Output of a DFT surrogate

| compound | method | remark | result |
|---|---|---|---|
| Cd0.875Zn0.125Se/Hg0.5625Zn0.25Mg0.1875S heterostructure grown on GaSb(110) | ML-HSE06+SOC | this method failed a lab check | barrier height for electrons going from Zn0.125Cd0.875Se to Hg0.5625Zn0.25Mg0.1875S -0.49 eV |
| Ga0.1875Al0.8125As/GaP0.4375As0.5625 heterostructure grown on Al0.0625Ga0.9375P(001) | ML-HSE06+SOC | this method failed a lab check | barrier height for electrons going from Al0.8125Ga0.1875As to GaAs0.5625P0.4375 0.43 eV |
| InP/GaSb0.5As0.5 heterostructure grown on AlP0.3125Sb0.6875(110) | ML-HSE06+SOC | this method failed a lab check | barrier height for electrons going from InP to GaAs0.5Sb0.5 0.12 eV |
| InAs0.5P0.5/Zn0.4375Cd0.3125Mg0.25S0.125Se0.875 on Zn0.625Cd0.375Se(001) | ML-HSE06+SOC | this method failed a lab check | barrier height for electrons going from InAs0.5P0.5 to Zn0.4375Cd0.3125Mg0.25S0.125Se0.875 0.40 eV |
| Ga0.125In0.875As/Mg0.3125Hg0.6875S heterostructure grown on InP(001) | ML-HSE06+SOC | this method failed a lab check | barrier height for electrons going from In0.875Ga0.125As to Hg0.6875Mg0.3125S -0.11 eV |
| Cd0.5Mg0.5Se0.375Te0.625/Hg0.5625Zn0.4375Te on GaSb(001) | ML-HSE06+SOC | this method failed a lab check | barrier height for electrons going from Cd0.5Mg0.5Se0.375Te0.625 to Hg0.5625Zn0.4375Te -0.56 eV |
| Zn0.5625Cd0.4375Se/GaAs0.5Sb0.5 on InP(001) | ML-HSE06+SOC | this method failed a lab check | barrier height for electrons going from Zn0.5625Cd0.4375Se to GaAs0.5Sb0.5 0.21 eV |
| Hg0.625Zn0.375S0.8125Te0.1875/Zn0.0625Cd0.5Mg0.4375S0.625Se0.375 heterostructure grown on InP(001) | ML-HSE06+SOC | this method failed a lab check | barrier height for electrons going from Hg0.625Zn0.375S0.8125Te0.1875 to Zn0.0625Cd0.5Mg0.4375S0.625Se0.375 0.99 eV |
| Ge0.90625Si0.09375/Si0.78125Ge0.125Sn0.09375 heterostructure grown on GaAs(110) | ML-HSE06+SOC | this method failed a lab check | barrier height for electrons going from Si0.09375Ge0.90625 to Si0.78125Ge0.125Sn0.09375 -0.26 eV |
| Si0.59375Ge0.40625/AlAs0.4375Sb0.5625 on GaSb(001) | ML-HSE06+SOC | this method failed a lab check | barrier height for electrons going from Si0.59375Ge0.40625 to AlAs0.4375Sb0.5625 0.93 eV |
| Hg0.0625Cd0.9375Te/Cd0.5625Mg0.4375Te on In0.75Al0.25Sb(110) | ML-HSE06+SOC | this method failed a lab check | barrier height for electrons going from Hg0.0625Cd0.9375Te to Cd0.5625Mg0.4375Te 0.48 eV |
| Al0.125Ga0.875As0.625P0.375/InP heterostructure grown on AlP(110) | ML-HSE06+SOC | this method failed a lab check | barrier height for electrons going from Al0.125Ga0.875As0.625P0.375 to InP -0.57 eV |
| GaP0.0625As0.9375/GaAs heterostructure grown on In0.4375Ga0.5625As(001) | ML-HSE06+SOC | this method failed a lab check | barrier height for electrons going from GaAs0.9375P0.0625 to GaAs -0.02 eV |
| Sn0.03125Si0.96875/ZnSe0.5S0.5 heterostructure grown on InP(001) | ML-HSE06+SOC | this method failed a lab check | barrier height for electrons going from Si0.96875Sn0.03125 to ZnS0.5Se0.5 0.59 eV |
| Ga0.25In0.75As/In0.625Ga0.375As0.5625P0.4375 heterostructure grown on In0.625Al0.375As(001) | ML-HSE06+SOC | this method failed a lab check | barrier height for electrons going from In0.75Ga0.25As to In0.625Ga0.375As0.5625P0.4375 0.26 eV |
| GaSb0.8125As0.1875/Ga0.75Al0.25As heterostructure grown on InP(001) | ML-HSE06+SOC | this method failed a lab check | barrier height for electrons going from GaAs0.1875Sb0.8125 to Al0.25Ga0.75As -0.28 eV |
| Ga0.75In0.25Sb/ZnTe0.3125S0.6875 heterostructure grown on GaAs0.5P0.5(110) | ML-HSE06+SOC | this method failed a lab check | barrier height for electrons going from In0.25Ga0.75Sb to ZnS0.6875Te0.3125 0.60 eV |
| In0.4375Al0.375Ga0.1875As0.875Sb0.125/InP0.1875As0.8125 heterostructure grown on InP(001) | ML-HSE06+SOC | this method failed a lab check | barrier height for electrons going from In0.4375Al0.375Ga0.1875As0.875Sb0.125 to InAs0.8125P0.1875 -0.47 eV |
| In0.5Ga0.5As/GaAs on AlAs0.625Sb0.375(001) | ML-HSE06+SOC | this method failed a lab check | barrier height for electrons going from In0.5Ga0.5As to GaAs 0.22 eV |
| Ge/In0.5625Al0.125Ga0.3125As0.5P0.5 on AlAs0.9375P0.0625(001) | ML-HSE06+SOC | this method failed a lab check | barrier height for electrons going from Ge to In0.5625Al0.125Ga0.3125As0.5P0.5 -0.05 eV |
| Ga0.625Al0.375As/ZnS heterostructure grown on GaAs(001) | ML-HSE06+SOC | this method failed a lab check | barrier height for electrons going from Al0.375Ga0.625As to ZnS -0.22 eV |
| GaSb0.875As0.125/GaSb heterostructure grown on GaAs(001) | ML-HSE06+SOC | this method failed a lab check | barrier height for electrons going from GaAs0.125Sb0.875 to GaSb 0.00 eV |
| In0.0625Al0.9375As0.0625P0.9375/Zn0.5Cd0.5S on GaAs(001) | ML-HSE06+SOC | this method failed a lab check | barrier height for electrons going from In0.0625Al0.9375As0.0625P0.9375 to Zn0.5Cd0.5S -0.15 eV |
| InP0.9375Sb0.0625/MgSe0.9375Te0.0625 on Zn0.125Cd0.875Se(001) | ML-HSE06+SOC | this method failed a lab check | barrier height for electrons going from InP0.9375Sb0.0625 to MgSe0.9375Te0.0625 0.93 eV |